Surrogate-model predictions for known or invented materials (not simulated directly):

crystal, theory, remark, Schottky barrier to the valence band [eV]
AlB2(10-12) (P6/mmm) contact to BaZrO3(100) (Pm-3m), ML-r2SCAN+rVV10 with HSE06 band edges, this method failed a lab check, 3.77